Estimates, from a fitted model

For each compound: ML-estimated total thermal conductivity [W/(m K)]; ML-estimated bulk modulus K [GPa]; ML-estimated enthalpy of formation from the elements [eV atom⁻¹]
SrO₃: 1.7, 70, -1.64
F4̄3m MgBiN: 16, 58, -0.28
AsIn₃S₉Tl₆: 0.42, 25.3, -0.50
CdSiAg2S4: 0.56, 61, -0.57
Na5Te3: 1.3, 22.9, -1.01
LiY₀.₄Lu₀.₆F₄: 4.1, 85, -4.04
BeAl1.95Cr0.05O4: 24, 238, -3.39
As₀.₀₅Sb₀.₉₅: 12, 40.5, -0.03
Na6Zr2ZnF16: 1.3, 44.9, -3.43
Ca₂Sc₆Ga₄Sn₆Se₂₉: 0.8, 41.9, -1.09
C2/c NaO8RhW2: 2.6, 111, -1.95
Ge₀.₄₅C₀.₅₅O: 7.0, 13.2, -1.09
Pr₃Tm₃SeO₁₂: 1.8, 153, -3.33
Hf₆RuSb₂: 11, 132, -0.63
Fm-3m Mg8Sn3Si: 3.7, 45.0, -0.26
Be2Al2Cd2Ge4O15: 3.1, 132, -2.37